Machine-learning estimates, not calculations

## cubic Ta₃Al₂C(110)/monoclinic TaSe₃(102̄) junction
surrogate r2SCAN+rVV10 results
interfacial work of separation: 1.8 J m⁻²

## I4/m Ti4O5(100) on P4/mmm NbRu(110)
surrogate r2SCAN+rVV10 results
interfacial work of separation: 3.8 J m⁻²

## face-centered cubic Au(111)/trigonal CaMg₂Bi₂(0001) junction
surrogate r2SCAN+rVV10 results
remark: this method failed a lab check: work of separation
interfacial work of separation: 1.4 J m⁻²

## α-Co₂Si(001)/SiO₂(101) (I4̄2d) junction
surrogate r2SCAN+rVV10 results
remark: this method failed a lab check: work of separation
interfacial work of separation: 2 J m⁻²

## cubic Co₂MnSi(110)/tetragonal Pt₂Si(101) junction
surrogate r2SCAN+rVV10 results
interfacial work of separation: 3.2 J m⁻²

## P4132 Nb3Al2C(100) on Im-3m Li(100)
surrogate r2SCAN+rVV10 results
interfacial work of separation: 2.2 J m⁻²

## Pm-3m FeNi3(100) on F-43m BeSe(110)
surrogate r2SCAN+rVV10 results
remark: this method failed a lab check: work of separation
interfacial work of separation: 1.8 J m⁻²

## TiN(001)/B-terminated HfB₂(0001) interface
surrogate r2SCAN+rVV10 results
remark: this method has passed no lab check, and failed one on pairs that react
interfacial work of separation: 2.5 J m⁻²

## Os(0001)/YB₂(101̄1) interface
surrogate r2SCAN+rVV10 results
remark: this method has passed no lab check, and failed one on pairs that react
interfacial work of separation: 4.1 J m⁻²

## cubic Fe(111)/trigonal Ta₂C(0001) junction
surrogate r2SCAN+rVV10 results
interfacial work of separation: 4.6 J m⁻²

## hexagonal PbI₂(0001) [4H polytype]/rhombohedral Bi₂Te₃(0001) junction
surrogate r2SCAN+rVV10 results
interfacial work of separation: 0.2 J m⁻²

## Pnma NiSi(001) on Pnma Pt3Ge2(100)
surrogate r2SCAN+rVV10 results
interfacial work of separation: 3.3 J m⁻²

## rhombohedral Al₂O₃(011̄2)/orthorhombic Ca₂Si(001) junction
surrogate r2SCAN+rVV10 results
interfacial work of separation: 1.2 J m⁻²

## rhombohedral LiPb(112̄0)/Mn5Si3-type Ti₅Si₃(101̄1) junction
surrogate r2SCAN+rVV10 results
interfacial work of separation: 1.9 J m⁻²

## anti-K2NiF4-type Ca₄P₂O(001)/cubic ZrO₂(111) junction
surrogate r2SCAN+rVV10 results
interfacial work of separation: 0.8 J m⁻²

## face-centered cubic Al(111)/wurtzite-derived Zn₂PN₃(100) junction
surrogate r2SCAN+rVV10 results
remark: this method failed a lab check: work of separation
interfacial work of separation: 1.7 J m⁻²